Compound  Symmetry  Theory  Remark  Result
(112)-oriented Ba6 Ca1 Ge4 N12 Sr3 surface  P1, #1  ML-DFT-r2SCAN  -  γ$_{surf}$ 0.80 J m-2
Nb$_{3}$Si$_{2}$(110) (P4/mbm) on a lanthanum oxytelluride (103) (I4/mmm) substrate, fit 3  -  ML-r2SCAN+rVV10 with HSE06 band edges  this method failed a lab check  barrier height Φ$_{Bn}$ 0.93 eV